NaCaBe₂(BSe₃)₂F [Cc, No. 9] / ML-r2SCAN / highest figure of merit for piezoelectric energy harvesting: 1.2 GPa